Surrogate-model predictions

With ML-predicted r2SCAN+rVV10, we obtain for tetragonal CdSiAs2(110) on top of cubic NaBr(100) a work of separation per unit area of 0.24 J/m^2.
Calculations on Co(0001) on O-ended PtCoO2(0001) (delafossite structure) with ML-predicted r2SCAN+rVV10 (remark: this method has passed no lab check, and failed one on pairs that react) yield an interface separation energy of 3.39 J/m^2.
With ML-predicted r2SCAN+rVV10, we obtain for an Ir(001)/Al-ended AlB2(0001) stack (remark: this method has passed no lab check, and failed one on pairs that react) an interface separation energy of 6.18 J/m^2.
Calculations on H-phase Ti2AlN(0001) on top of cubic Mo3Ge(110) with ML-predicted r2SCAN+rVV10 yield a work of separation per unit area of 4.71 J/m^2.
Calculations on cubic ScS(100) on top of cubic Ca(110) with ML-predicted r2SCAN+rVV10 yield a work of separation per unit area of 0.76 J/m^2.
With ML-predicted r2SCAN+rVV10, we obtain for hexagonal Nb5N6(0001) on top of trigonal Ti3O(0001) a work of separation per unit area of 3.31 J/m^2.
With ML-predicted r2SCAN+rVV10, we obtain for Pm-3m PrHg(110) on P63/mmc MoTe2(0001) (remark: this method failed a lab check: work of separation) a work of separation per unit area of 0.94 J/m^2.
Calculations on WC-type ZrTe(10-10) on top of hexagonal BeO(10-10) with ML-predicted r2SCAN+rVV10 (remark: this method failed a lab check: work of separation) yield a work of separation per unit area of 0.32 J/m^2.
With ML-predicted r2SCAN+rVV10, we obtain for I4/mmm Y2BiO2(001) on I41/a CaZnF4(001) (remark: this method failed a lab check: work of separation) a work of separation per unit area of 2.6 J/m^2.
With ML-predicted r2SCAN+rVV10, we obtain for Cmcm Nb2B3(010) on Ia-3 Pr2O3(110) (remark: this method failed a lab check: work of separation) a work of separation per unit area of 1.92 J/m^2.
With ML-predicted r2SCAN+rVV10, we obtain for hexagonal Zn(10-10) on top of hexagonal SrPd5(0001) a work of separation per unit area of 3.46 J/m^2.
With ML-predicted r2SCAN+rVV10, we obtain for tetragonal Sn(100) on top of oP10-CrB4(101) a work of separation per unit area of 1.76 J/m^2.
With ML-predicted r2SCAN+rVV10, we obtain for orthorhombic AuSn4(110) on top of hexagonal Hf(0001) a work of separation per unit area of 2.99 J/m^2.
Calculations on P63/mmc Pt2B(10-10) on Fd-3m MgAl2O4(111) with ML-predicted r2SCAN+rVV10 (remark: this method failed a lab check: work of separation) yield a work of separation per unit area of 2.89 J/m^2.
Calculations on CuAu-type NbIr(101) on top of hexagonal Zr(0001) with ML-predicted r2SCAN+rVV10 yield a work of separation per unit area of 4.5 J/m^2.
With ML-predicted r2SCAN+rVV10, we obtain for R-3m MoB2(01-12) on Fm-3m Ir(100) a work of separation per unit area of 5.03 J/m^2.
Calculations on trigonal CaMg2As2(10-11) on top of wurtzite-stannite Cu2HgSiSe4(010) with ML-predicted r2SCAN+rVV10 yield a work of separation per unit area of 0.51 J/m^2.
Calculations on rhombohedral KDyS2(0001) on top of cubic InP(111)B with ML-predicted r2SCAN+rVV10 yield a work of separation per unit area of 0.56 J/m^2.
Calculations on tetragonal Nb5Te4(110) on top of rhombohedral Ge4As2Te7(0001) with ML-predicted r2SCAN+rVV10 (remark: this method failed a lab check: work of separation) yield a work of separation per unit area of 0.36 J/m^2.
Calculations on orthorhombic V3B4(110) on top of ε-Ni3N(0001) with ML-predicted r2SCAN+rVV10 yield a work of separation per unit area of 4.59 J/m^2.
Calculations on cubic YPt3(100) on top of cubic SrMg(100) with ML-predicted r2SCAN+rVV10 yield a work of separation per unit area of 4.17 J/m^2.
With ML-predicted r2SCAN+rVV10, we obtain for face-centered cubic Pt(110) on top of cubic Nb3Ge(100) a work of separation per unit area of 6.02 J/m^2.
With ML-predicted r2SCAN+rVV10, we obtain for cubic LaRh2(100) on top of rhombohedral As(0001) a work of separation per unit area of 1.82 J/m^2.
Calculations on cubic V3Si(100) on top of cubic GaN(100) with ML-predicted r2SCAN+rVV10 (remark: this method failed a lab check: work of separation) yield a work of separation per unit area of 5.1 J/m^2.
With ML-predicted r2SCAN+rVV10, we obtain for face-centered cubic Pt(110) on top of orthorhombic YCrO3(001) (remark: this method failed a lab check: work of separation) a work of separation per unit area of 2.23 J/m^2.
Calculations on oP10-CrB4(001) on top of trigonal CaMg2Bi2(0001) with ML-predicted r2SCAN+rVV10 (remark: this method failed a lab check: work of separation) yield a work of separation per unit area of 1.6 J/m^2.
Calculations on a Ni(001)/WSi2(110) stack with ML-predicted r2SCAN+rVV10 (remark: this method has passed no lab check, and failed one on pairs that react) yield an interface separation energy of 4.69 J/m^2.
With ML-predicted r2SCAN+rVV10, we obtain for B1 MgO(100) on top of orthorhombic PdSe2(001) a work of separation per unit area of 0.56 J/m^2.
Calculations on RuAl(110) on TiO2(100) (rutile structure) with ML-predicted r2SCAN+rVV10 (remark: this method failed a lab check: a work of adhesion's change between two substrates) yield an interface separation energy of 1.27 J/m^2.
Calculations on P3221 SiO2(01-11) on Pmc21 ScAlN2(110) [wurtzite (10-10)] with ML-predicted r2SCAN+rVV10 yield a work of separation per unit area of 1.96 J/m^2.
With ML-predicted r2SCAN+rVV10, we obtain for cubic Co2MnGa(110) on top of tetragonal Sr2Nb5O9(001) a work of separation per unit area of 1.81 J/m^2.
Calculations on a Sb(0001)/TiSi(001) stack with ML-predicted r2SCAN+rVV10 (remark: this method has passed no lab check, and failed one on pairs that react) yield an interface separation energy of 1.02 J/m^2.